orthorhombic Ga2BN3 [Imm2, #44] was studied in ML-r²SCANh, where its electronic dielectric constant equals 5.06.
trigonal Be2BSbSeS [P3m1, #156] was studied in ML-DFT (r2SCAN), where its optical dielectric constant calculated with r2SCAN equals 7.49.
Within ML-DFT (r2SCAN), CeHf7O16 [C2/m] is found to have an electronic dielectric constant of 4.88.
Within ML-DFT (r2SCAN), monoclinic Cd2GaF7 [P2_1/c, #14] is found to have an optical dielectric constant calculated with r2SCAN of 2.52.
NaCaY2BiS6 [P1] was studied in ML-hybrid DFT (HSE06), where its electronic dielectric constant equals 5.87.
Within ML-DFT (r2SCAN), monoclinic ZnCdP4Se8 [C2, #5] is found to have an electronic dielectric constant of 8.2.
Within ML-r²SCAN+rVV10 and HSE06, Pb3Hf2S7 [Cmc21] is found to have an electronic dielectric constant of 8.5.
Within ML-hybrid DFT (HSE06), orthorhombic Bi3AlO6 [Cmc2_1, #36] is found to have an electronic dielectric constant of 5.15.